crystal & space group & functional & result \\
\hline
BePt4Au & C2/c & ML-r2SCAN & unscreened Drude plasma frequency ħω_p 5.02 eV \\
InCu4Sr2As3 & P-4m2 & ML-r2SCAN & optical dielectric constant (real part, 633 nm) 2.5 \\
SrAs2P3 & P21/m & ML-r2SCAN & elastic constant C33 73 GPa \\
SnTi & Pbam & ML-r2SCAN & electronic density of states at the Fermi level N(E_F) 0.545 per eV per atom \\
BaB2O4 & Pbcn & ML-r2SCAN shifted to the HSE06 gap & n_c(589 nm) 1.62 \\
In6Pd3Pr & Pmmn & ML-r2SCAN & average interband contribution to Im(ε) in the 800–2500 nm range 39.7 \\
CdLi2GeTe2Se2 & Fmm2 & ML-r2SCAN+rVV10 & constant-volume specific heat capacity at 298 K 0.301 J/g·K \\
ZnK2Te2 & Ibam & ML-r2SCAN+rVV10 & vibrational free energy F_vib at T = 50 K 17.6 meV per atom \\
ScLi2Al6 & P4/mmm & ML-r2SCAN & ρ_0 × λ 14.0 ×10⁻¹⁶ Ω m² \\
V2LiRbO6 & C2/c & ML-r2SCAN shifted to the HSE06 gap & static refractive index n(0) 1.84 \\
Cu8Bi & I4/mmm & ML-r2SCAN & absorption cross section per unit volume of a small sphere in water from 700 to 1350 nm 2.87 μm²/μm³ \\
HfHSeBr & R3m & ML-r2SCAN+rVV10 & hole effective mass in the ab plane 0.67 m0 \\